Estimated by a model fitted to DFT

1. monoclinic zirconium(IV) oxide (space group P2₁/c), pair made of an interstitial nitrogen atom and substitutional chlorine on the oxygen site: ML-predicted HSE06 (remark: shallow levels aren't counted) transition level above valence band (+3/+2) 1.76 eV
2. HfSiO4 (space group I41/amd), P on Hf's site next to interstitial Co: surrogate HSE06 (remark: shallow levels aren't counted) transition level above valence band (-1/-2) 5.38 eV
3. alpha-quartz silicon(IV) oxide (space group P3₂21), pair made of an interstitial lithium atom and substitutional bromine on the oxygen site: ML-predicted HSE06 (remark: shallow levels aren't counted) transition level above valence band (+2/0) 4.21 eV
4. C (space group Fd-3m), Sc migration by the interstitial mechanism, diamond-cubic, charge +1: ML-estimated HSE06 migration barrier 2.02 eV
5. α-Al2O3 (space group R-3c), Fe on Al's site next to N on O's site: ML-HSE06 binding energy (positive if they attract) (Fe_Al(-1) + N_O(-1) → Fe_Al–N_O(-2)) -0.51 eV
6. hexagonal boron nitride, pair made of substitutional strontium on the boron site and nitrogen on the boron site: ML-estimated HSE06 binding energy (positive if they attract) (between neutral defects) 2.67 eV
7. diamond cubic Si (space group Fd-3m), interstitial vanadium (V, which isn't a vacancy) next to interstitial vanadium (V, which isn't a vacancy): estimated HSE06 binding energy (positive if they attract) (Fermi level at the conduction band's bottom) 1.5 eV
8. cubic Sc2O3 (space group Ia-3), N on O's site next to Y on Sc's site: estimated HSE06 binding energy (positive if they attract) (between neutral defects) 0.04 eV